SrZr0.25Sn0.75O3/LaGa0.25Sc0.75O3 on SrSnO3(001) by an ML model of a dielectric-dependent hybrid with spin–orbit coupling (remark: this method failed a lab check) => valence band step from the second layer to the first layer -0.61 eV
tin dioxide (100) covered by vanadium(110) by ML-r2SCAN+rVV10 with HSE06 band edges => electron Schottky barrier -0.48 eV
Ca3BiN (Pm-3m, cubic), Pb atom occupying a Bi lattice site, in the growth that favours it most by ML-r2SCAN with HSE06 band edges (remark: further charges may be stable) => defect formation energy with EF halfway between the VBM and CBM 0.04 eV
amorphous SiO2–HfO2 dielectric stack incorporating a layer of Ga–V–O with cation fractions of 75% Ga and 25% V by ML-r2SCAN meta-GGA (remark: a learned potential made the glass; this method failed a lab check; the HfO2 is largely crystalline) => ΔVth 0.076 V